Machine-learning estimates, not calculations

{"formula": "hexagonal Ta₂AlC (0001) covered by orthorhombic Fe₃C (110)", "xc": "surrogate r2SCAN+rVV10", "separation work [J/m^2]": 4.81}
{"formula": "rhombohedral GeTe (112̄0) covered by β-Co (110)", "xc": "surrogate r2SCAN+rVV10", "remark": "this method failed a lab check: work of separation", "separation work [J/m^2]": 2.59}
{"formula": "P-6m2 MoP(0001) on P-62m Pd2Si(11-21)", "xc": "surrogate r2SCAN+rVV10", "separation work [J/m^2]": 4.02}
{"formula": "tetragonal TiAl₃ (101) covered by hexagonal NiAs (101̄0)", "xc": "surrogate r2SCAN+rVV10", "separation work [J/m^2]": 2.83}
{"formula": "tetragonal BiOF (001) covered by hexagonal Hf (0001)", "xc": "surrogate r2SCAN+rVV10", "remark": "this method failed a lab check: work of separation", "separation work [J/m^2]": 2.46}
{"formula": "I4/mmm MoSi2(101) on I41/amd Mg2NF(101)", "xc": "surrogate r2SCAN+rVV10", "remark": "this method failed a lab check: work of separation", "separation work [J/m^2]": 1.01}
{"formula": "hexagonal LaCu₂ (0001) covered by orthorhombic V₂B₃ (111)", "xc": "surrogate r2SCAN+rVV10", "separation work [J/m^2]": 3.12}
{"formula": "Cu(001) on VC(110) (rock salt structure)", "xc": "surrogate r2SCAN+rVV10", "remark": "this method has passed no lab check, and failed one on pairs that react", "ideal work of separation (W_sep) [J/m^2]": 3.77}
{"formula": "CaCu5-type YCo₅ (101̄0) covered by cubic V₃Sb (100)", "xc": "surrogate r2SCAN+rVV10", "separation work [J/m^2]": 4.5}
{"formula": "orthorhombic ThS₂ (001) covered by cubic CsF (100)", "xc": "surrogate r2SCAN+rVV10", "separation work [J/m^2]": 0.86}
{"formula": "orthorhombic InOF (011) covered by tetragonal CuGaS₂ (101)", "xc": "surrogate r2SCAN+rVV10", "separation work [J/m^2]": 0.79}
{"formula": "hexagonal NiAs (101̄0) covered by cubic Laves phase ScNi₂ (100)", "xc": "surrogate r2SCAN+rVV10", "separation work [J/m^2]": 3.57}
{"formula": "tetragonal MoO₂ (100) covered by C49 ZrSi₂ (010)", "xc": "surrogate r2SCAN+rVV10", "separation work [J/m^2]": 2.42}
{"formula": "R-3c InF3(10-14) on C2/m SrBi2O4(100)", "xc": "surrogate r2SCAN+rVV10", "separation work [J/m^2]": 0.41}
{"formula": "P63/mmc Ti(0001) on I41/amd Mg2NF(001)", "xc": "surrogate r2SCAN+rVV10", "remark": "this method failed a lab check: work of separation", "separation work [J/m^2]": 2}
{"formula": "Co(0001) on ThO2(110) (fluorite structure)", "xc": "surrogate r2SCAN+rVV10", "remark": "this method failed a lab check: a work of adhesion's change between two substrates", "ideal work of separation (W_sep) [J/m^2]": 1.09}